Machine-learning estimates for known or invented materials:

[ML-r2SCAN+U and HSE06] Y10TiTe6O13 in Cmcm: static relative permittivity = 21.2
[ML-r2SCAN] Ba3SrF8 in I4/mmm: static relative permittivity = 7.3
[ML-r2SCAN and r2SCAN+rVV10] ZnCd2Te2Se in Cmc2_1: static relative permittivity = 10.3
[ML-PBEsol] La2TeO6 in P21: static relative permittivity = 16.2
[ML-r2SCAN] Ba2AgGaO4 in P4/mmm: static relative permittivity = 16.8
[ML-r2SCAN] TaAsO4 in Pca2_1: static relative permittivity = 25.8
[ML-r2SCAN+U and HSE06] MoGd3O6 in R-3: static relative permittivity = 12.6
[ML-r2SCAN] NpGa2LiN4 in Pc: static relative permittivity = 15.5
[ML-r2SCAN] TaCa3ON3 in Pbcn: static relative permittivity = 12.1
[ML-HSE06] PAs4O8F in P4mm: static relative permittivity = 6.7
[ML-r2SCAN] TiGaLaSrO6 in P-1: static relative permittivity = 37.4
[ML-r2SCAN] Ga3Ca3N5 in P-1: static relative permittivity = 17.4